{"compound": "a-Ti0.9Zr0.1O1.71N0.19 on an InGaAs2 substrate", "method": "ML-r2SCAN with hybrid band edges", "remark": "a learned potential made the glass; this method failed a lab check", "electron tunneling barrier [eV]": 1.29}
{"compound": "amorphous Nb62As20Se18", "method": "ML-DFT (r2SCAN)", "remark": "a learned potential made the glass", "static dielectric constant": 18.5}
{"compound": "Ni6Ti6Sc6Ca", "space_group": "C2/m", "method": "ML-DFT (r2SCAN)", "enthalpy of formation [eV per atom]": -0.24}
{"compound": "Y4Ni4Al", "space_group": "C2/m", "system": "(10-1) surface", "method": "ML-DFT (r2SCAN)", "surface energy γ [J/m²]": 1.27}
{"compound": "GeTa2Te4", "space_group": "Pnnm", "method": "ML-r2SCAN, quasi-harmonic to first order", "direction-averaged linear expansion coefficient αL(300 K) computed with the r2SCAN functional [×10⁻⁶ K⁻¹]": 10.9}
{"compound": "Be2Si2AsP3", "space_group": "C2", "system": "C substituting for As", "method": "ML-hybrid DFT (HSE06)", "remark": "further charges may be stable", "ε(0/-) − Ev [eV]": 0.06}
{"compound": "Ag8Y", "space_group": "I4/mmm", "method": "ML-DFT (r2SCAN)", "enthalpy of formation [eV per atom]": -0.09}
{"compound": "crystalline CdNbN2 on amorphous Al2O3", "method": "ML-DFT (r2SCAN)", "remark": "a learned potential made the glass", "rigid work of separation [J/m²]": 1.24}
{"compound": "TiK2TeS2", "space_group": "Cmcm", "method": "ML-r2SCAN+rVV10", "electron effective mass [m_e]": 0.89}
{"compound": "C24H26Cl2Hf4O12", "space_group": "P2/c", "method": "ML-r2SCAN+rVV10", "electron effective mass [m_e]": 7.3}
{"compound": "amorphous Mo–Au–Si (81 at.% Mo, 9 at.% Au and 10 at.% Si)", "method": "ML-DFT (r2SCAN)", "remark": "a learned potential made the glass; the modulus is about 15% above a fully relaxed glass's", "E [GPa]": 171}
{"compound": "crystalline Ti3Pt/a-Al2O3 interface, interfacial oxygen 2 nm⁻²", "method": "ML-DFT (r2SCAN)", "remark": "a learned potential made the glass; this method failed a lab check", "metal gate effective work function [eV]": 3.87}